ML estimates for known or invented materials

When ZnMgLi5As3 in P63mc is calculated with ML-r²SCANh, the high-frequency dielectric constant is 7.42.
We ran ML-r²SCAN on B3H12C3O2 in P-1 and found that its ion-clamped dielectric constant (r²SCAN) is 2.27.
When CdAg2GeTe2S2 in C2 is calculated with ML-r²SCAN, the ion-clamped dielectric constant (r²SCAN) is 9.0.
We ran ML-r²SCAN on NaTaO3 (sodium tantalate) in Pbcm and found that its high-frequency dielectric constant is 4.56.